These calculated values have been blurred a little, so none is exact.

When the Si_Ge–V_Ge pair in rutile germania (P42/mnm, #136) (remark: the host may rearrange around Si_Ge–v_Ge(0); Si_Ge–v_Ge can rearrange into a lower defect) is treated with approximate r2SCAN, the (0/2-) CTL above the VBM is 1.32 eV.
Based on approximate HSE06, the (0/-) CTL above the VBM for the Cl_C–Mg_Si pair in 4H-silicon carbide is estimated at about 2.92 eV.
Approximate PBE0 (0/-) CTL above the VBM for the Al_Si–C_N pair in β-silicon nitride: 2.06 eV.
Going by approximate HSE06, the (2+/+) CTL above the VBM for the P_Ge–Sb_Si pair in zinc blende Si0.5Ge0.5 (compositionally ordered alloy) (remark: P_Ge–Sb_Si(+2) can rearrange into a lower defect) should be about 0.74 eV.
In the approximate r2SCAN description of the Al_Zn–V_Zn pair in wurtzite zinc oxide (P63mc, #186), the (+/0) CTL above the VBM is about -0.1 eV.
Next is the B_C–Si_C pair in 4H-silicon carbide (remark: at or just beyond a band edge in HSE06), where approximate r2SCAN puts the (2+/+) CTL above the VBM at about -0.29 eV.
